Machine-learning estimates, not calculations

Calculations on a complex of niobium at the hafnium position and tungsten at the hafnium position in monoclinic HfO2 [P21/c] with estimated HSE06 (remark: shallow levels aren't counted) yield an E_c − ε(1+/0) of 1.94 eV.
Calculations on a complex of a vacancy on the oxygen sublattice and a sodium interstitial defect in α-Al2O3 [R-3c] with ML-estimated HSE06 (remark: shallow levels aren't counted) yield an E_c − ε(1-/3-) of 0.09 eV.